# Predictions of a model fitted to DFT for materials that may not exist (not calculations)

TiB4O2N4 (space group P-1) was studied in ML-r²SCANh, where its E_form equals -1.85 eV per atom.
Within ML-r²SCAN, V2NbPd (space group P4/mmm) is found to have a predicted Eg of 0.00 eV.
Sc4N2O3 (space group C2/m) was studied in ML-r²SCAN, where its shear modulus G equals 94 GPa.
Within ML-r²SCAN, BaCo3WO5 (space group P21) is found to have a predicted Eg of 0.00 eV.